interface between rhenium monosilicide and diamond(110) by ML-r2SCAN with HSE06 band edges (remark: this method failed a lab check) -> n-type barrier height 4.5 eV
interface between LaGa<sub>2</sub> and silicon(111) by ML-r2SCAN with HSE06 band edges (remark: this method failed a lab check) -> n-type barrier height 0.3 eV
interface between Ta<sub>3</sub>B<sub>4</sub> and H-terminated diamond(100) by ML-r2SCAN with HSE06 band edges (remark: this method failed a lab check) -> n-type barrier height 4.9 eV
interface between HfRu and silicon(100), with As segregated at the interface by ML-r2SCAN with HSE06 band edges (remark: this method failed a lab check) -> n-type barrier height 0.3 eV
interface between ScPd and indium phosphide (110) by ML-r2SCAN with HSE06 band edges (remark: this method failed a lab check) -> n-type barrier height 0.2 eV
Co2Si on Ge(001) by ML-r2SCAN with HSE06 band edges (remark: this method failed a lab check) -> n-type barrier height 0.6 eV
interface between TiIr and aluminum arsenide (001) by ML-r2SCAN with HSE06 band edges (remark: this method failed a lab check) -> n-type barrier height 0.8 eV
V2Ga5 on diamond(001) by ML-r2SCAN with HSE06 band edges (remark: this method failed a lab check) -> n-type barrier height 4.2 eV
interface between ErAu<sub>2</sub> and InAlP<sub>2</sub>(110) by ML-r2SCAN with HSE06 band edges (remark: this method failed a lab check; 4f levels left out) -> n-type barrier height 1.0 eV
ScCo on AlP(001) by ML-r2SCAN with HSE06 band edges (remark: this method failed a lab check) -> n-type barrier height 0.3 eV
interface between ZrZn<sub>2</sub> and Cd<sub>2</sub>SeTe(110) by ML-r2SCAN with HSE06 band edges (remark: this method failed a lab check) -> n-type barrier height -0.3 eV
interface between LaRh<sub>2</sub> and silicon(100) by ML-r2SCAN with HSE06 band edges (remark: this method failed a lab check) -> n-type barrier height 0.5 eV
interface between yttrium dodecaboride and germanium(110) by ML-r2SCAN with HSE06 band edges (remark: this method failed a lab check) -> n-type barrier height 0.5 eV
RhTe2 on GaN(000-1) by ML-r2SCAN with HSE06 band edges (remark: this method failed a lab check) -> n-type barrier height 2.3 eV
interface between Nb<sub>6</sub>C<sub>5</sub> and 6H-SiC(0001) by ML-r2SCAN with HSE06 band edges (remark: this method failed a lab check) -> n-type barrier height 0.2 eV
interface between HfNi<sub>2</sub>Si<sub>2</sub> and c-BN(001) by ML-r2SCAN with HSE06 band edges (remark: this method failed a lab check) -> n-type barrier height 2.9 eV
Mo5Si3 on Ga2AsP(001) by ML-r2SCAN with HSE06 band edges (remark: this method failed a lab check) -> n-type barrier height 1.1 eV
interface between LaRh<sub>2</sub> and silicon(110) by ML-r2SCAN with HSE06 band edges (remark: this method failed a lab check) -> n-type barrier height 0.6 eV
interface between erbium antimonide and AlGaN<sub>2</sub>(000-1) by ML-r2SCAN with HSE06 band edges (remark: this method failed a lab check; 4f levels left out) -> n-type barrier height 1.8 eV
interface between VRh and gallium nitride (10-10) by ML-r2SCAN with HSE06 band edges (remark: this method failed a lab check) -> n-type barrier height 0.8 eV
interface between AuCu<sub>3</sub> and β-Ga<sub>2</sub>O<sub>3</sub>(010) by ML-r2SCAN with HSE06 band edges (remark: this method failed a lab check) -> n-type barrier height 1.3 eV
interface between niobium-germanium and zinc oxide (0001) by ML-r2SCAN with HSE06 band edges (remark: this method failed a lab check) -> n-type barrier height -0.6 eV
interface between niobium monoboride and gallium phosphide (100) by ML-r2SCAN with HSE06 band edges (remark: this method failed a lab check) -> n-type barrier height 1.1 eV
VSn2 on InGaP2(001) by ML-r2SCAN with HSE06 band edges (remark: this method failed a lab check) -> n-type barrier height 1.0 eV
Nb3Pt on 6H-SiC(000-1) by ML-r2SCAN with HSE06 band edges (remark: this method failed a lab check) -> n-type barrier height 0.9 eV
interface between europium disilicide and aluminum nitride (000-1) by ML-r2SCAN with HSE06 band edges (remark: this method failed a lab check) -> n-type barrier height 2.8 eV
interface between PtSn<sub>2</sub> and boron phosphide (110) by ML-r2SCAN with HSE06 band edges (remark: this method failed a lab check) -> n-type barrier height 1.3 eV
interface between Zr<sub>5</sub>Ge<sub>3</sub> and β-Ga<sub>2</sub>O<sub>3</sub>(001) by ML-r2SCAN with HSE06 band edges (remark: this method failed a lab check) -> n-type barrier height 0.0 eV
interface between pentatitanium trisilicide and AlGaN<sub>2</sub>(0001) by ML-r2SCAN with HSE06 band edges (remark: this method failed a lab check) -> n-type barrier height 0.7 eV
TaMoN on GaN(10-10) by ML-r2SCAN with HSE06 band edges (remark: this method failed a lab check) -> n-type barrier height 0.7 eV
interface between WIr<sub>3</sub> and silicon(100), with Zr segregated at the interface by ML-r2SCAN with HSE06 band edges (remark: this method failed a lab check) -> n-type barrier height 0.6 eV
interface between Sc<sub>5</sub>Sn<sub>3</sub> and germanium(110) by ML-r2SCAN with HSE06 band edges (remark: this method failed a lab check) -> n-type barrier height 0.5 eV